NaTlB2Br8 [#148] by ML-r2SCAN+rVV10 => electron density of states mass 3.6 m_e
MnAs4S7 [#12] by ML-r2SCAN+rVV10 => electron density of states mass 0.66 m_e
BaMoF5 [C2/c] by ML-r2SCAN+U => electron density of states mass 1.24 m_e
C10H18CaBr2N2O4 [P21/c] by ML-r2SCAN+rVV10 => electron density of states mass 6.1 m_e
Ba2La2Sb4O11 [#65] by ML-r2SCAN+U => electron density of states mass 0.98 m_e
La2ScRhO6 [P3221] by ML-r²SCAN => electron density of states mass 4.0 m_e
SrSi7P10 [#1] by ML-r2SCAN+rVV10 => electron density of states mass 0.59 m_e
C30H12F6As2O2Se4 [#2] by ML-r2SCAN+rVV10 => electron density of states mass 4.9 m_e
Cu2TeBr6 [#148] by ML-r2SCAN+rVV10 => electron density of states mass 2.18 m_e
Ba3LaGaS6 [#167] by ML-r2SCAN+rVV10 => electron density of states mass 0.70 m_e
Ga2Se2S [Imm2] by ML-r2SCAN+rVV10 => electron density of states mass 0.223 m_e
La4H6FN3Zn [#2] by ML-r2SCAN+rVV10 => electron density of states mass 2.51 m_e
CsV2In2SiCl9 [P63mc] by ML-r2SCAN+rVV10 => electron density of states mass 6.3 m_e
NaCa2H5 [#5] by ML-r²SCAN => electron density of states mass 1.73 m_e
CaSbAsO6 [P-31c] by ML-r2SCAN+U => electron density of states mass 0.45 m_e
RbPF4 [#4] by ML-r²SCAN => electron density of states mass 4.9 m_e
scheelite HfGeO4 by ML-r²SCAN => electron density of states mass 1.61 m_e
BaPtCeO6 [#163] by ML-r²SCAN => electron density of states mass 15.2 m_e
C38H32Cl4Ir2 [#2] by ML-r2SCAN+rVV10 => electron density of states mass 6.8 m_e
O3H10NI [#11] by ML-r2SCAN+rVV10 => electron density of states mass 0.49 m_e
BaAg2SiO4 [#121] by ML-r²SCAN => electron density of states mass 0.36 m_e
Ag3RhHfO5 [#157] by ML-r²SCAN => electron density of states mass 1.01 m_e
DyCrSO6 [#163] by ML-r2SCAN+U => electron density of states mass 5.6 m_e
Y2Mg2Ag2Se3S3 [#2] by ML-r²SCAN => electron density of states mass 0.76 m_e